Estimates, from a fitted model

# ML-estimated refraction index; ML-estimated static dielectric constant; ML-estimated E_g [eV]
Pna21 DyCrMoO6 2.25 17.5 1.83
P-3m1 Li3PrSb2 3.64 21.1 0.53
RbSrBr3 1.63 6.8 6.26
K2ZnH12Se2O14 1.51 5.6 5.14
K3Fe0.98Mn0.02Ge6N6 2.53 12.2 1.67
Cs0.1Rb0.9Cl 1.50 5.0 8.17
KLiTiI6 2.36 11.3 1.11
P21/m K2VHCl7 1.69 6.2 2.15
Pb0.75Ge0.25Se 4.78 182 0.34
HNdFeWO6 2.17 17.8 1.79
CrFeSe3S9 2.81 8.5 1.19
KFC2N2 1.46 4.90 5.22
TlSbO2 2.44 18.3 2.27
Al2Na3Ag3F12 1.45 7.6 4.91
Na8TiO6 1.70 9.6 3.63
Ca2Sn2BI2F9 1.73 11.6 3.89
P4/mmm (NH4)2CoCl4 1.67 5.1 3.63
Sb2Cu(SeO3)4 1.94 9.7 2.68
Mg2Nb2S7 2.85 16.9 1.52
ZnSe0.98O0.02 2.47 9.1 2.57
Cs2NiBr4(H2S)2 1.80 5.8 2.81
C2221 Li4Ba(NH2)6 1.65 7.6 3.80
EuPb6BrO7 2.41 21.1 2.17
Na2CaHfO4 1.80 12.3 5.94
C2/c RbGaSe2 2.14 8.3 2.74
MgBClO3 1.57 5.1 6.48
Cs4Bi6Ge3Se17 3.30 29.9 1.03
KSc0.02B0.98Si2O6 1.56 5.8 7.40
Cs2K2Cd3Br10 1.74 8.1 3.98
Sn0.91Al0.09O2 2.01 12.8 4.04
Ca3Ti3Ga2O12 2.10 30.5 3.61
Cs7EuPt3Br15 1.83 5.7 1.67